Y5AgIr4 (#123) by ML-r2SCAN -> DOS at EF 0.36 per eV per atom
Ba3Mg4Zr3Rh3 (#123) by ML-r2SCAN -> DOS at EF 0.70 per eV per atom
Sr2Au6InTe (P2/m) by ML-r2SCAN -> DOS at EF 0.30 per eV per atom
Fe7Ru4Sc (#2) by ML-r2SCAN -> DOS at EF 0.63 per eV per atom
Al3Ni2Pt6Rh (Cm) by ML-r2SCAN -> DOS at EF 0.58 per eV per atom
Ca5Ni2Cu4 (Pbam) by ML-r2SCAN -> DOS at EF 0.49 per eV per atom
Cr3ZnTa12 (#123) by ML-r2SCAN -> DOS at EF 0.9 per eV per atom
TmZr2ZnInB2Rh5 (#127) by ML-r2SCAN -> DOS at EF 0.36 per eV per atom
Ni2ZnB (#12) by ML-r2SCAN -> DOS at EF 0.35 per eV per atom
V6CrNi5Ru9Pt (Pmm2) by ML-r2SCAN -> DOS at EF 0.69 per eV per atom
MgSnSb2 (#12) by ML-r2SCAN -> DOS at EF 0.22 per eV per atom
CrPt8Ga2 (#12) by ML-r2SCAN -> DOS at EF 0.8 per eV per atom
Mg6Ta4Ge3MoPb9 (#99) by ML-r2SCAN -> DOS at EF 0.34 per eV per atom
MgAu10Al2 (#69) by ML-r2SCAN -> DOS at EF 0.26 per eV per atom
La4CoGa (#15) by ML-r2SCAN -> DOS at EF 0.8 per eV per atom
SrCo2C2 (#139) by ML-r2SCAN -> DOS at EF 0.24 per eV per atom